Machine-learning estimates, not calculations

{"formula": "I4/mcm Nb5Si3(110)/P4/mbm Hf3Ge2(110) junction", "xc": "ML-r2SCAN+rVV10", "interfacial work of separation [J/m2]": 3.9}
{"formula": "P6_3/mmc Ru(10-11)/P6/mmm FeSn(0001) junction", "xc": "ML-r2SCAN+rVV10", "interfacial work of separation [J/m2]": 4.8}
{"formula": "P2_13 CoSi(100)/P6_3/mmc GaS(0001) junction", "xc": "ML-r2SCAN+rVV10", "remark": "this method failed a lab check: work of separation", "interfacial work of separation [J/m2]": 0.7}
{"formula": "Fd-3m LiGa(110)/R-3m RbErO2(10-14) junction", "xc": "ML-r2SCAN+rVV10", "remark": "this method failed a lab check: work of separation", "interfacial work of separation [J/m2]": 0.8}